formula & symmetry & functional & m$_e$* [m0] \\
\hline
NaCsH2 & P4/mmm & ML-r2SCAN+rVV10 & 0.46 \\
AlCr$_2$VS$_6$ (aluminum chromium vanadium sulfide) & R3 & ML-r²SCAN & 3.3 \\
SrHfZnC$_4$N$_8$ & C2/c & ML-r²SCAN & 1.82 \\
C$_4$H$_6$N$_2$O$_3$ & P2$_1$2$_1$2$_1$ & ML-r2SCAN+rVV10 & 8.0 \\
Zn$_2$GaPN$_4$ & Pmn2$_1$ & ML-r²SCAN & 0.29 \\
calcium ferrite-type strontium samarium oxide & - & ML-r²SCAN & 0.79 \\
LiTl2Co2F7 & C2 & ML-r2SCAN+U & 1.05 \\
NaLiNpWO8 & C2/m & ML-r2SCAN+U & 11.0 \\
H$_{26}$C$_{18}$NClO$_8$ & P2$_1$ & ML-r2SCAN+rVV10 & 13.5 \\
ordered Na$_{0.5}$Li$_{0.5}$Mg$_{0.5}$Zn$_{0.5}$As & P$\bar{4}$m2 & ML-r²SCAN & 0.148 \\
MgBe$_2$Te$_2$Se & P3m1 & ML-r2SCAN+rVV10 & 0.42 \\
Ba$_2$YLi$_2$MnO$_7$ & Ima2 & ML-r2SCAN+U & 5.6 \\
Cs$_2$SrBr$_3$Cl & Fmm2 & ML-r2SCAN+rVV10 & 0.40 \\
KH3Cl4 & R-3c & ML-r²SCAN & 0.48 \\
ISrCoCl$_5$ & C2/c & ML-r2SCAN+U+rVV10 & 7.4 \\
Tl$_2$MnSnCl$_6$ (thallium manganese tin chloride) & P2/m & ML-r2SCAN+U+rVV10 & 0.65 \\